Output of a DFT surrogate for materials that may not exist (not calculations)

According to ML-r²SCAN+rVV10, amorphous Si73Tm27 oxynitride with 15% N (remark: a learned potential made the glass) has a dens. of 4.26 g/cm3.